Crystal & Space group & Case & Theory & Remark & Result \\
\hline
Y2Mg3Ag4 & P-3m1 & (01-11) surface & ML-PBEsol & - & work function Φ 3.45 eV \\
ZrO2 covered by AlTa, with 7 O/nm² at the interface & - & - & ML-r²SCAN & a learned potential made the glass; this method failed a lab check & metal gate effective work function 3.74 eV \\
Sr2Cu4Ga3Al & P-4m2 & - & ML-r²SCAN & - & estimated Eg 0.00 eV \\
MnPtAs & Pnma & - & ML-r²SCAN & - & incompressibility 120 GPa \\
In(001) on Cu3Al(100), lattice match 2 & - & - & ML-r²SCAN+rVV10 & this method failed a lab check & work of separation per unit area 1.74 J m-2 \\
Tb7GaCoS13(10-11) surface & P63 & - & ML-r²SCAN & - & ΔE_H* (r2SCAN) -0.30 eV \\
Y2Ni2Cu & C2/c & - & ML-r²SCAN & - & incompressibility 94 GPa \\
TiSb/Cd2SeTe(001) contact & - & - & ML-r²SCAN & - & interfacial energy 0.28 J m-2 \\
amorphous Si-Al-O-N (cation ratio Si:Al = 74:26, N/(N+O) = 0.1) & - & - & ML-r²SCAN & a learned potential made the glass & ΔE_form -2.72 eV per atom \\
interface between Cu3Au(111) and β-NaFeO2-structured MgSiN2(100) & - & - & ML-r²SCAN+rVV10 & this method failed a lab check & interface separation energy 1.80 J m-2 \\
Y7MgNb8O32 & P1 & - & ML-r²SCAN & - & isotropic average of the lattice thermal conductivity tensor at 300 K without isotopic disorder (phonon Boltzmann equation, r2SCAN meta-GGA) 3.07 W/m-K \\
BP(100) covered by CdP2(010) & - & - & ML-r²SCAN+rVV10 with HSE06 band edges & - & barrier height for holes going from CdP2 to BP -0.20 eV \\